Machine-learning estimates, not calculations

## Im-3m Nb(110) on P-1 In4Sn3O12(001)
ML-predicted r²SCAN+rVV10 results
remark: this method failed a lab check: work of separation
work of separation: 3.57 J/m²

## P4/mmm MnPt(001) on P63/mmc Cr2AlC(0001)
ML-predicted r²SCAN+rVV10 results
work of separation: 4.82 J/m²

## W(110) on ReB2(10−10) (rhenium diboride structure)
ML-predicted r²SCAN+rVV10 results
remark: this method has passed no lab check, and failed one on pairs that react
work of separation: 5.8 J/m²

## Fm-3m Au(110) on Pm-3m ZrRh3(100)
ML-predicted r²SCAN+rVV10 results
work of separation: 3.79 J/m²